Predictions of a model fitted to DFT (not calculations)

According to ML-r²SCAN+rVV10 with HSE06 band edges, Mg(0001) on Al2O3(100) (β-gallia structure) has an electron injection barrier of 2.04 eV. At the ML-r²SCAN+rVV10 with HSE06 band edges level, K(110) on MgWO4(−111) (wolframite structure) shows an electron injection barrier of 0.24 eV.